Approximate values: calculated results with some random noise added.

For a vacancy of O next to interstitial H in MgO (Fm-3m), approximate r2SCAN meta-GGA gives the metastable trap level Et − Ev (3+/2+) as about 1.8 eV.
For reference, the approximate HSE06 (VASP, on a learned potential's structure, mesh ang: 19) segregation energy per defect for a Σ7(123) grain boundary in W with H in hole 2 is about -1.62 eV.
The entry for O (interstitial) at the boundary between the GaAs layer and the underlying Ge(001) (1.55×10¹⁴ atoms/cm²) (remark: a nearly equal site gives another shift) records the approximate HSE06 hybrid DFT E_rel of an interstitial in bulk Ge vs. the main interface site as 0.07 eV.
Going by approximate HSE06 hybrid DFT, the highest solute-jump saddle-point energy Esp for Cd migration by the vacancy mechanism in CaF2 (Fm-3m, fluorite-type, on Ca's site, paired with a vacancy of Ca, charge -2) should be 1.6 eV.
Approximate HSE06 hybrid DFT E_bind for neutral defects (energy released on pairing) for a pair made of a native O interstitial and a native O interstitial in Hf1 O4 Zr1 (Pc, ordered mixed crystal): 0.40 eV.
Method: approximate r2SCAN meta-GGA; property: strongest segregation energy; structure: Ti with Sb in solid solution (450 K); value: -0.42 eV.
Approximate r2SCAN meta-GGA | Si interstitial migration in orthorhombic YF3 (neutral) | 3D migration energy Em (upper bound) | about 1.18 eV
For reference, the approximate HSE06 hybrid DFT partition energy in In0.5Al0.5P relative to In0.5Ga0.5P for In0.5Al0.5P on (001) In0.5Ga0.5P with N substitution for P at the interface (1.55×10¹⁴ atoms/cm²) is -0.60 eV.
The strongest segregation energy obtained with approximate r2SCAN meta-GGA for Mg in W at 900 K is about -0.55 eV.
